Machine-learning estimates, not calculations

{"compound": "hexagonal GeO2", "system": "complex of a single P atom replacing O and a single N atom replacing O at nearest-neighbour separation", "method": "surrogate HSE06", "remark": "shallow levels aren't counted", "transition level above valence band (+3/+2) [eV]": 0.8}
{"compound": "Cu2O", "space_group": "Pn-3m", "system": "mobile interstitial Co [+1], cuprite", "method": "ML-predicted r2SCAN", "kinetic barrier to long-range diffusion [eV]": 0.71}
{"compound": "monoclinic ZrO2", "space_group": "P21/c", "system": "C_O-Co_i pair", "method": "surrogate HSE06", "complex binding energy for total charge -2 [eV]": 0.61}
{"compound": "4H-SiC", "system": "nearest-neighbour pair of one Co atom in an interstitial position and the Mg_Si substitutional defect", "method": "ML-estimated HSE06", "binding energy of the -1 complex [eV]": 1.7}
{"compound": "monoclinic HfO2", "system": "interstitial Cu next to interstitial Fe", "method": "ML-predicted HSE06", "remark": "shallow levels aren't counted", "+4/+3 level relative to the VBM [eV]": 1.8}
{"compound": "θ-Al2O3", "system": "interstitial Ni as a nearest neighbour of an empty O lattice site", "method": "surrogate HSE06", "remark": "shallow levels aren't counted", "ε(0/-1) referenced to the valence band edge [eV]": 6.16}
{"compound": "fluorite CaF2", "system": "nearest-neighbor pair of interstitial Cr and substitutional Ta on the Ca sublattice", "method": "ML-HSE06", "remark": "shallow levels aren't counted", "energy of the -1/-2 transition above the valence band top [eV]": 8.83}
{"compound": "β-Si3N4", "system": "Ge substituting for Si directly beside one Br atom in place of a host N atom", "method": "ML-predicted HSE06", "remark": "shallow levels aren't counted", "E(0/-2) − E_VBM [eV]": 4.81}
{"compound": "ZnS", "space_group": "F-43m", "system": "Ru migration by the interstitial mechanism, zinc-blende, charge +1", "method": "ML-predicted r2SCAN", "rate-limiting migration barrier [eV]": 0.8}
{"compound": "wurtzite GaN", "system": "complex of substitutional carbon on the nitrogen sublattice and interstitial oxygen", "method": "surrogate HSE06", "binding energy for C_N(+3) + O_i(+1) → C_N–O_i(+4) [eV]": 2.76}
{"compound": "Si2N2O", "space_group": "Cmc21", "system": "interstitially diffusing Sr, q = +2, orthorhombic", "method": "ML-estimated r2SCAN", "migration barrier [eV]": 1.15}
{"compound": "alpha-quartz SiO2", "space_group": "P3221", "system": "interstitial Li next to interstitial vanadium (V, which isn't a vacancy)", "method": "surrogate HSE", "remark": "shallow levels aren't counted", "acceptor ionization energy (-/0) [eV]": 7.67}
{"compound": "TiN", "system": "P_N–V_N pair, rock-salt", "method": "ML-r2SCAN", "hopping barrier for long-range diffusion [eV]": 4.05}
{"compound": "c-In2O3", "system": "Fe interstitial as a nearest neighbour of a single Ti atom replacing In", "method": "estimated HSE06", "pair binding energy (Ti_In(+1) + Fe_i(+3) → Ti_In–Fe_i(+4)) [eV]": -0.86}
{"compound": "cubic Sc2O3", "space_group": "Ia-3", "system": "P on O's site next to interstitial Sc", "method": "ML-HSE06", "binding energy at E_F = mid-gap [eV]": 1.82}
{"compound": "diamond-cubic Ge", "space_group": "Fd-3m", "system": "Cl on Ge's site next to N on Ge's site", "method": "ML-estimated HSE06", "binding energy (positive if they attract) (between neutral defects) [eV]": 2.43}
{"compound": "2H-WS2", "system": "P on W's site next to Ta on W's site", "method": "ML-predicted HSE06", "remark": "shallow levels aren't counted", "transition level for -1/-2 relative to the VBM [eV]": 0.71}
{"compound": "rhombohedral LaAlO3", "space_group": "R-3c", "system": "Mo on La's site next to Mo on La's site", "method": "ML-predicted HSE06", "remark": "shallow levels aren't counted", "thermodynamic charge transition level (-2/-3) from the valence band [eV]": 5.15}
{"compound": "fcc Pt", "system": "Nb_Pt-V_Pt pair", "method": "surrogate r2SCAN", "migration enthalpy [eV]": 1.43}
{"compound": "ZnO", "system": "-1 state of vacancy-mediated P_O (V_O partner), wurtzite", "method": "surrogate r2SCAN", "migration barrier [eV]": 2.78}
{"compound": "zinc-blende SiGe", "space_group": "F-43m", "system": "Cd_Si substitutional defect next to the P-on-Ge substitution, an ordered alloy", "method": "ML-estimated HSE06", "remark": "shallow levels aren't counted", "transition level above valence band (0/-1) [eV]": 0.23}
{"compound": "zinc-blende BAs", "system": "I_As substitutional defect and a single Be atom replacing B side by side", "method": "ML-predicted HSE06", "complex binding energy, Be_B(-1) + I_As(+2) → Be_B–I_As(+1) [eV]": 1.43}
{"compound": "cubic InP", "space_group": "F-43m", "system": "Si in place of one In atom beside Ga substituting for P", "method": "surrogate HSE06", "remark": "shallow levels aren't counted", "0/-1 charge-state transition energy above the VBM [eV]": 0.85}
{"compound": "A-type La2O3", "system": "Nb at a site normally held by La directly beside Li at a site normally held by La", "method": "ML-estimated HSE06", "remark": "shallow levels aren't counted", "position of the -2/-3 level above the VBM [eV]": 5.16}